Surrogate-model predictions for possibly hypothetical materials:

Task: estimate the ML-r2SCAN result for a Ba₃Ag gate electrode on amorphous HfO₂ (remark: a learned potential made the glass; this method failed a lab check).
Answer: eWF 3.2 eV